Approximate values from a learned model (not simulated directly).

formula, symmetry, case, theory, remark, result
Sr4SeSI4, "Amm2, no. 38", -, ML-r2SCAN meta-GGA, -, electronic dielectric permittivity εel (r2SCAN meta-GGA) 3.8
(Al2O3)0.69(Sc2O3)0.15(La2O3)0.12(Ga2O3)0.04 glass, -, -, ML-r2SCAN meta-GGA, a learned potential made the glass, ΔEf -3.3 eV/atom
largely disordered BeTi/amorphous Al2O3 interface, -, -, ML-r2SCAN meta-GGA, a learned potential made the glass, unrelaxed W_sep 4.0 J m-2
La2Co2O3S2, "I4/mmm, no. 139", -, ML-r2SCANh, without LO-TO splitting, top zone-centre optical mode 518 cm^-1
AgBO2, Cc, Be on B's site, ML-r2SCAN with HSE06 band edges, further charges may be stable, transition level ε(0/1−) measured from the VBM 0.7 eV
junction between In0.125Ga0.875As0.25Sb0.75 and InxAl1−xSb (x = 0.125) grown on InAs(110), -, -, ML-HSE06+SOC, this method failed a lab check, conduction-band offset (In0.125Al0.875Sb minus In0.125Ga0.875As0.25Sb0.75) 0.7 eV
K2Ag2ThSe4, "C2/m, no. 12", -, ML-r2SCAN+rVV10, -, effective mass of electrons 0.7 m_0
a-SiO2/a-HfO2 heterostructure with a ternary oxide interlayer of 75 cation% Tm and 25 cation% Eu, -, -, ML-r2SCAN meta-GGA, a learned potential made the glass; this method failed a lab check; the HfO2 is largely crystalline, change in threshold voltage -0.31 V
CdHgP4, "P41, no. 76", -, ML-HSEsol, without LO-TO splitting, top zone-centre optical mode 474 cm^-1
Ca4SeOF4, P1, -, ML-r2SCAN meta-GGA, -, estimated band gap 3.7 eV
fcc Pb(110)/hexagonal Re(10-10) junction, -, -, ML-r2SCAN+rVV10, this method failed a lab check, work of separation (WoS) 2.5 J m-2
NaAgV2Mo2O12, Cm, -, ML-DD-r2SCANH with spin-orbit coupling, -, estimated band gap 3.2 eV
LaTiPaO6, C2, -, ML-HSE06 hybrid DFT, -, estimated band gap 4.9 eV
V2Ga2C, P-3m1, (0001) surface, ML-r2SCAN meta-GGA, -, E_surf 1.2 J m-2
SrGeF6, Fm-3m, -, ML-HSE06 hybrid DFT, -, estimated band gap 8.8 eV
KIn3S5, "P2, no. 3", -, ML-HSE06 hybrid DFT, -, ε∞ 4.9
Na2Ba4O5, "R-3m, no. 166", -, ML-r2SCAN meta-GGA, -, ε∞ 3.7
Li5Mg, Amm2, (001) surface, an ML model of the study of adsorption in HSE06 (starting from r2SCAN's structures), -, HSE06 adsorption energy of F -2.7 eV
InAlTeO6, "P-31c, no. 163", -, ML-r2SCAN meta-GGA, -, ε∞ 3.7
Ir, Fm-3m, dilute Al solute, ML-r2SCAN meta-GGA, -, ΔH_sol (elemental solute reference) -1.7 eV
δ-Ni2Si(100)/Cu2CdTeSe4(010) (Pmn21) stack, -, -, ML-r2SCAN+rVV10 with HSE06 band edges, this method failed a lab check, φBn 0.5 eV
orthorhombic PdSi(111)/hexagonal CaIn2P2(0001) junction, -, -, ML-r2SCAN+rVV10, this method failed a lab check, work of separation (WoS) 2.2 J m-2
glassy Ni65W27P8 (at.%), -, -, ML-r2SCAN meta-GGA, a learned potential made the glass; the modulus is about 15% above a fully relaxed glass's, Young's modulus (Y) 163 GPa
amorphous Si76Ti16B8 oxide, -, -, ML-r2SCAN with HSE06's shift, a learned potential made the glass; this method failed a lab check, estimated Tauc optical gap 5.1 eV